Surrogate-model predictions

Pnma YCuS<sub>2</sub> (100) on I4/mmm Ba<sub>3</sub>In<sub>2</sub>O<sub>6</sub> (001) by ML-predicted r²SCAN+rVV10 -> interface separation energy 0.64 J m-2
I4<sub>1</sub>/amd YSi<sub>2</sub> (001) on Fm-3m TiN (100) by ML-predicted r²SCAN+rVV10 -> interface separation energy 1.28 J m-2
P4<sub>1</sub>32 Mo<sub>3</sub>Al<sub>2</sub>C (100) on Fm-3m InTe (100) by ML-predicted r²SCAN+rVV10 -> interface separation energy 1.81 J m-2
R-3m NaYS<sub>2</sub> (10-14) on I-42d ZnSnP<sub>2</sub> (110) by ML-predicted r²SCAN+rVV10 -> interface separation energy 0.64 J m-2
I4<sub>1</sub>md TaAs (001) on Ibam Ba<sub>2</sub>ZnBi<sub>2</sub> (010) by ML-predicted r²SCAN+rVV10 (remark: this method failed a lab check: work of separation) -> interface separation energy 1.58 J m-2
Al (001)–Mg-terminated MgB<sub>2</sub> (0001) (aluminium diboride type) interface by ML-predicted r²SCAN+rVV10 (remark: this method has passed no lab check, and failed one on pairs that react) -> work of interfacial separation per unit area 2.02 J m-2
P6/mmm LaGa<sub>2</sub> (0001) on P4/mmm TiAl (001) by ML-predicted r²SCAN+rVV10 -> interface separation energy 3.66 J m-2
Pm-3m LaAlO3(110) on Pnma Ca3AsN(100) by ML-predicted r²SCAN+rVV10 -> interface separation energy 1.11 J m-2